orthorhombic AgCrPdS4 (Imma, no. 74); ML-r²SCAN; predicted band gap E_g 0.22 eV
tetragonal Ba2YHO3 (P4/nmm, no. 129), V_O; ML-HSE (remark: further charges may be stable); (0/1-) CTL above the VBM 4.47 eV
Sn3Hf/a-Al2O3, with 7 O/nm² at the interface; ML-r²SCAN (remark: a learned potential made the glass; this method failed a lab check); effective work function (EWF) 4.65 eV
orthorhombic ThRuCu3 (Pbcm, no. 57); ML-r²SCAN; formation energy -0.19 eV/atom